Values estimated by a neural network for possibly hypothetical materials (not first-principles results):

| Crystal | Theory | Remark | Band offset VBM(first layer) − VBM(second layer) [eV] |
|---|---|---|---|
| InAs1−xPx (x = 0.5625)/Al0.375Ga0.625As0.4375Sb0.5625 heterostructure, coherently strained to (001)-oriented In0.2325Ga0.7675As | ML-HSE06+SOC | this method failed a lab check | -0.50 |
| InxAl1−xAs (x = 0.5625)/AlAs heterostructure, coherently strained to (110)-oriented GaAs | ML-HSE06+SOC | this method failed a lab check | 0.57 |
| Ge/In0.5Al0.3125Ga0.1875P heterostructure, coherently strained to (001)-oriented Si0.5Ge0.5 | ML-HSE06+SOC | this method failed a lab check | 1.19 |
| In0.5Al0.1875Ga0.3125As/InAs0.5P0.5 on InP(001) | ML-HSE06+SOC | this method failed a lab check | 0.03 |
| HgxMg1−xTe (x = 0.3125)/Hg0.5Zn0.0625Mg0.4375Te heterostructure, coherently strained to (001)-oriented CdTe | ML-HSE06+SOC | this method failed a lab check | -0.23 |
| In0.125Ga0.875As0.8125P0.1875/In0.1875Al0.5Ga0.3125As heterostructure, coherently strained to (001)-oriented GaAs | ML-HSE06+SOC | this method failed a lab check | 0.16 |
| Bi/Zn0.0625Mg0.9375S0.6875Te0.3125 heterostructure, coherently strained to (001)-oriented GaAs | ML-HSE06+SOC | this method failed a lab check | 1.92 |
| Si/Si0.625Ge0.3125Sn0.0625 heterostructure, coherently strained to (001)-oriented AlP0.875Sb0.125 | ML-HSE06+SOC | this method failed a lab check | -0.34 |